Machine-learning estimates for materials that may not exist (not simulated directly)

[ML-r2SCAN+rVV10] Fe (110) contact to ML WSe2: work per unit area to rigidly separate the interface = 1.19 J m⁻²
[ML-r2SCAN+rVV10] VS2 contact to ML HfSe2: work per unit area to rigidly separate the interface = 0.27 J m⁻²
[ML-r2SCAN+rVV10] Pt (110) contact to ML GeSe: work per unit area to rigidly separate the interface = 3.64 J m⁻²
[ML-r2SCAN+rVV10] MoSi2 (110) contact to ML MoSi2N4: work per unit area to rigidly separate the interface = 0.38 J m⁻²
[ML-r2SCAN+rVV10] monolayer MoSi2N4 on Td-WTe2: work per unit area to rigidly separate the interface = 0.26 J m⁻²
[ML-r2SCAN+rVV10] Hf (0001) contact to ML WSSe (S side down): work per unit area to rigidly separate the interface = 2.71 J m⁻²
[ML-r2SCAN+rVV10] PdBi2 contact to ML ZrSe3: work per unit area to rigidly separate the interface = 0.64 J m⁻²
[ML-r2SCAN+rVV10] Rh (100) contact to ML ZrNCl: work per unit area to rigidly separate the interface = 0.54 J m⁻²
[ML-r2SCAN+rVV10] NiSi2 (110) contact to ML MoSe2: work per unit area to rigidly separate the interface = 0.37 J m⁻²
[ML-r2SCAN+rVV10] monolayer ZrSe3 on RuAl(110): work per unit area to rigidly separate the interface = 2.38 J m⁻²
[ML-r2SCAN+rVV10] RuO2 (110) contact to ML MoSi2N4: work per unit area to rigidly separate the interface = 0.39 J m⁻²
[ML-r2SCAN+rVV10] monolayer ZrNCl on VN(100): work per unit area to rigidly separate the interface = 0.54 J m⁻²
[ML-r2SCAN+rVV10] PtTe2 contact to ML WSSe (S side down): work per unit area to rigidly separate the interface = 0.29 J m⁻²
[ML-r2SCAN+rVV10] monolayer ZrSe2 on Fe(110): work per unit area to rigidly separate the interface = 1.62 J m⁻²
[ML-r2SCAN+rVV10] RhTe2 contact to ML α-In2Se3 (tetrahedral In down): work per unit area to rigidly separate the interface = 0.28 J m⁻²
[ML-r2SCAN+rVV10] Td-WTe2 contact to ML arsenene: work per unit area to rigidly separate the interface = 0.26 J m⁻²
[ML-r2SCAN+rVV10] monolayer ZrSe2 on Rh(111): work per unit area to rigidly separate the interface = 1.57 J m⁻²
[ML-r2SCAN+rVV10] 1T-TaSe2 contact to ML α-In2Se3 (octahedral In down): work per unit area to rigidly separate the interface = 0.26 J m⁻²
[ML-r2SCAN+rVV10] Au (111) contact to ML ZrS2: work per unit area to rigidly separate the interface = 0.62 J m⁻²
[ML-r2SCAN+rVV10] VTe2 contact to ML WSe2: work per unit area to rigidly separate the interface = 0.29 J m⁻²
[ML-r2SCAN+rVV10] Mo (100) contact to ML GeSe: work per unit area to rigidly separate the interface = 4.95 J m⁻²
[ML-r2SCAN+rVV10] AuAl2 (111) contact to ML HfSe2: work per unit area to rigidly separate the interface = 0.69 J m⁻²
[ML-r2SCAN+rVV10] NbN (100) contact to ML WSe2: work per unit area to rigidly separate the interface = 0.89 J m⁻²
[ML-r2SCAN+rVV10] Nb (110) contact to ML MoS2: work per unit area to rigidly separate the interface = 2.29 J m⁻²